{"compound": "ScAl₃N₄", "space_group": "No. 8", "system": "missing nitrogen atom", "method": "ML-HSE06 hybrid DFT", "remark": "further charges may be stable", "(+/0) thermodynamic transition level above the valence band edge [eV]": 3.70}
{"compound": "BeSnTeO₆", "space_group": "No. 166", "system": "300 K", "method": "ML-r2SCAN meta-GGA", "lattice thermal conductivity κ_pure of isotopically pure material [W/(m·K)]": 24.4}
{"compound": "VGe₂/SiGe(110) stack", "method": "ML-r2SCAN with HSE06 band edges", "remark": "this method failed a lab check", "Schottky barrier height for electrons [eV]": 0.72}
{"compound": "BaSrTi₂O₆(100) (I4mm) [perovskite (110)] on a Cu₂HgGeS₄(001) (I-42m) substrate", "method": "ML-r2SCAN+rVV10", "remark": "this method failed a lab check", "work of separation [J/m^2]": 0.62}
{"compound": "KSr₄Sb₂I₃", "space_group": "No. 166", "method": "ML-r2SCAN meta-GGA", "shear elastic modulus [GPa]": 12.4}
{"compound": "CoHgF₆", "space_group": "No. 15", "method": "ML-r2SCAN+U and HSE06", "optical permittivity ε_opt": 3.17}
{"compound": "C₁₅H₁₈P₂O₂", "space_group": "No. 1", "method": "ML-r2SCAN+rVV10", "hole effective mass [m_0]": 9.9}
{"compound": "MoO(OH)", "space_group": "Pnma", "method": "ML-r2SCAN+U", "remark": "without LO-TO splitting", "highest optical phonon frequency at Γ [1/cm]": 2824}
{"compound": "melt-quenched amorphous Sc₂₄.₃Si₁₃.₁O₆₂.₆", "method": "ML-r2SCAN meta-GGA", "remark": "a learned potential made the glass", "form. energy [eV atom⁻¹]": -3.38}
{"compound": "FeBi₄", "space_group": "No. 12", "method": "ML-r2SCAN meta-GGA", "remark": "without LO-TO splitting", "highest optical phonon frequency at Γ [1/cm]": 204}
{"compound": "LiCdAlF6", "space_group": "P42nm", "method": "ML-HSE06 hybrid DFT", "estimated bandgap [eV]": 7.33}
{"compound": "Zn₆Ga₂Sn₂Pb₃O₁₆", "space_group": "No. 65", "system": "lead–zinc anti-site defect pair, charge: 0", "method": "ML-r2SCAN meta-GGA", "energy required to interchange two atoms on nearby lattice sites [eV]": 1.13}
{"compound": "(0001)-oriented TiCaTe surface", "space_group": "No. 166", "method": "ML-r2SCAN+rVV10", "workfunction [eV]": 3.97}
{"compound": "Ni2Si on AlGaN2(0001)", "method": "ML-r2SCAN meta-GGA", "interface energy per unit area [J/m^2]": 1.99}
{"compound": "(101)-oriented FeRuAuZn surface", "space_group": "No. 129", "method": "ML-r2SCAN meta-GGA", "workfunction [eV]": 4.51}
{"compound": "Pt", "space_group": "No. 225", "system": "P at infinite dilution", "method": "ML-r2SCAN meta-GGA", "impurity solution energy relative to its pure element [eV]": 0.37}
{"compound": "CuMg₂₈AuCd₂O₃₂", "space_group": "No. 65", "method": "ML-r2SCANh", "formation energy from the elements [eV atom⁻¹]": -2.66}
{"compound": "Pb5As2O9(O2)", "space_group": "C2/c", "method": "ML-HSE06 hybrid DFT", "optical permittivity ε_opt": 4.31}
{"compound": "Mo₃Te₄(11-20) (R-3) on a KLuS₂(10-14) (R-3m) substrate, lattice match 2", "method": "ML-r2SCAN+rVV10", "remark": "this method failed a lab check", "work of separation [J/m^2]": 0.35}
{"compound": "Zr₂SeS₃", "space_group": "No. 164", "system": "missing selenium atom", "method": "ML-HSE06 hybrid DFT", "remark": "further charges may be stable", "(+/0) thermodynamic transition level above the valence band edge [eV]": 1.37}
{"compound": "crystalline RuTi on amorphous Al2O3 with 2 O/nm² between them", "method": "ML-r2SCAN meta-GGA", "remark": "a learned potential made the glass; this method failed a lab check", "effective work function (EWF) [eV]": 4.12}
{"compound": "Y₆Rh₅Pd", "space_group": "No. 71", "method": "ML-r2SCAN meta-GGA", "ωp [eV]": 4.56}
{"compound": "(130)-oriented CuInZrSe₃ surface", "space_group": "No. 63", "method": "ML-r2SCAN meta-GGA", "ionisation energy [eV]": 4.87}
{"compound": "SrCaTaFeO6", "space_group": "C2/m", "method": "ML-r2SCAN+rVV10", "remark": "without LO-TO splitting", "highest optical phonon frequency at Γ [1/cm]": 849}
{"compound": "(100)-oriented MgCrSi surface", "space_group": "No. 129", "method": "ML-GGA-PBEsol", "surface energy [J/m^2]": 1.59}
{"compound": "MoRe5O18", "space_group": "P-3m1", "system": "(10-10) surface", "method": "ML-r2SCAN meta-GGA", "workfunction [eV]": 6.19}
{"compound": "Cu₂InBTe₄", "space_group": "No. 82", "system": "neutral missing tellurium atom, Te-rich growth conditions", "method": "ML-HSE06 hybrid DFT", "formation enthalpy [eV]": 2.24}
{"compound": "Ti4PdPt3Au16", "space_group": "Cmc21", "method": "ML-r2SCAN meta-GGA", "ωp [eV]": 2.73}
{"compound": "monolayer PtS2 on VN(100)", "method": "ML-r2SCAN+rVV10 with HSE06 band edges", "remark": "this method failed a lab check", "Schottky barrier height for electrons [eV]": 0.65}
{"compound": "TaB₂(10-11) (P6/mmm) on a La₂Hf₂O₇(110) (Fd-3m) substrate", "method": "ML-r2SCAN+rVV10 with HSE06 band edges", "remark": "this method failed a lab check", "Schottky barrier height for electrons [eV]": 2.17}
{"compound": "(20-21)-oriented YAl₃ surface", "space_group": "No. 194", "method": "ML-r2SCAN+rVV10", "workfunction [eV]": 3.99}
{"compound": "4H-SiC/a-Tm₀.₉Al₀.₁O₁.₅ interface", "method": "ML-r2SCAN with hybrid band edges", "remark": "a learned potential made the glass; this method failed a lab check; 4f levels left out", "conduction band discontinuity (Tm₀.₉Al₀.₁O₁.₅ minus 4H-SiC) [eV]": 0.17}